Estimates, from a fitted model

compound | ML-estimated bulk modulus [GPa]
GdPd2Sb0.25As1.75 | 104
Mg2CaCs2H8 | 26.2
HfSiCu | 149
Pm-3n Nb3Rh0.94Au0.06 | 221
Ag0.1Na0.9BSi3O8 | 73
Mg0.82Fe0.18O | 162
Cmcm Cu2CsS3 | 35.1
R-3c BaSiS3 | 29.2
Os4GdB12 | 287
KFe(SiO3)2 | 70
S0.06O0.94 | 7.7
LaMnFeSi2 | 109
Ni2GeS4 | 88
P2/c Mo2PrKO8 | 69
Co0.8Be3.2Si2O9H2 | 112
RbS2As | 14.4
Cr2Ba3TeO9 | 129
RhK3 | 8.5
P21/m Ni2FeSe2 | 81
Ca3Ti3Cr2O12 | 162
CsEuFe3.4Co0.6As4 | 47.9
Fe2.9SiB0.1Te1.9 | 49.5
LaC6 | 137
Ir0.75Ni0.25 | 306
Fddd BaGe2Rh2 | 71
FeHO | 85
OsCrBa2O6 | 147
As4Zr3 | 118
Fm-3m FeH6Sr2 | 52
GaCaH5 | 29.9
YAl3H12 | 26.9
Fe2Si3W2O15 | 101